Approximate values from a learned model for materials that may not exist

[ML-DFT-r2SCAN] orthorhombic VMo2PC(110) [Pmm2, No. 25]: ΔE_N* (r2SCAN) = -1.27 eV
[ML-r2SCAN+rVV10] monoclinic BiGaS3 [P21/m, No. 11]: bulk modulus B_0 = 30.3 GPa
[ML-r2SCAN+rVV10 with HSE06 band edges] F-43m GaAs(111)A on P63mc CdO(11-20): valence band offset ΔE_v (positive if lower in CdO) = 1.64 eV
[ML-r2SCAN+rVV10 with HSE06 band edges] Fd-3m Ag2MoO4(110) on Pnma GeSe(001): valence band offset ΔE_v (positive if lower in GeSe) = -1.44 eV
[ML-r2SCAN+rVV10 with HSE06 band edges] monolayer MoSe2 on Zn(10-10) (remark: this method failed a lab check): n-type Schottky barrier height = 0.71 eV
[ML-DFT-PBEsol] Ti2TcMo [Fm-3m], (311) surface: surface energy = 2.60 J m-2
[ML-r2SCAN+U] orthorhombic CuPdPt2O6 [Cmmm, No. 65], at 300 K: lattice contribution to thermal conductivity in the isotopically pure limit = 41 W/m·K
[ML-r2SCAN+rVV10] non-crystalline SiZrOx (Si:Zr = 71:29) (remark: a learned potential made the glass): energy of formation = -3.13 eV per atom
[ML-DFT-r2SCAN] trigonal Mn2Si [P-3m1, No. 164]: average linear thermal expansion coefficient at room temperature = 13.6 ppm/K
[ML-r2SCAN+rVV10, quasi-harmonic to first order] monoclinic Sr7Bi23Te5O35 [C2, No. 5]: mean linear thermal expansion coefficient at room temperature from r2SCAN = 10.6 ppm/K
[ML-HSE06+D3] monoclinic Si2Ag3HgS6 [P21/c, No. 14]: predicted band-gap energy = 1.79 eV
[ML-r2SCAN+rVV10] MgGaTe3 [P21/m], (101) surface: work function = 5.36 eV